Machine-learning estimates, not calculations

Zr3GeO8 (001) grown on TlAlF4 (001) | ML-r²SCAN+rVV10 | work of separation 0.38 J/m²
Au (110) grown on KH (110) | ML-r²SCAN+rVV10 (remark: this method failed a lab check: work of separation) | work of separation 1.36 J/m²
Mg (0001) grown on MgI2 (0001) | ML-r²SCAN+rVV10 (remark: this method failed a lab check: work of separation) | work of separation 0.18 J/m²
AgAlSe2 (110) grown on SnO2 (100) | ML-r²SCAN+rVV10 | work of separation 0.73 J/m²